Neural-network predictions for known or invented materials (not first-principles results)

formula	space group	theory	vibrational free energy (298 K) [meV/atom]
CaFeIr	P4_2/mmc	ML-r2SCAN	-27
Ba2CoYO6	C2/m	ML-r2SCAN+U	16